Compound, Symmetry, Case, Functional, Remark, Result
Na4GeO4, P-1, "Ti on Ge's site, in the growth that favours it most", ML-r2SCAN with HSE06 band edges, further charges may be stable, formation energy with Fermi level in mid gap -0.29 eV
monoclinic ordered In0.5Al1.5O3, #15, O_i, "an ML model of the study of a defect (r2SCAN, against HSE06's band edges)", further charges may be stable, "defect's formation energy in mid-gap, under the growth that favours it 3.10 eV"
tetragonal Cu2ZnGeS4, #121, H_i, "an ML model of the study of a defect (r2SCAN, against HSE06's band edges)", further charges may be stable, "defect's formation energy in mid-gap, under the growth that favours it 1.88 eV"
tetragonal LiCuO, #139, "C_O, at the allowed chemical potentials that minimize its formation energy", ML-r2SCAN with HSE06 band edges, further charges may be stable, formation energy with Fermi level in mid gap 7.20 eV
tetragonal AgCuHgGeTe4, #82, H_i, "an ML model of the study of a defect (r2SCAN, against HSE06's band edges)", further charges may be stable, "defect's formation energy in mid-gap, under the growth that favours it 1.46 eV"
monoclinic Zn3OS2, #9, "Al_Zn, at the allowed chemical potentials that minimize its formation energy", ML-r2SCAN with HSE06 band edges, further charges may be stable, formation energy with Fermi level in mid gap 0.61 eV
tetragonal AgCd2GaS4, #121, "F_i, at the allowed chemical potentials that minimize its formation energy", ML-r2SCAN with HSE06 band edges, further charges may be stable, formation energy with Fermi level in mid gap 0.99 eV
monoclinic Ca2Hf3O8, #12, Li_i, "an ML model of the study of a defect (r2SCAN, against HSE06's band edges, with one trapped carrier's self-interaction removed)", further charges may be stable, "defect's formation energy in mid-gap, under the growth that favours it -1.22 eV"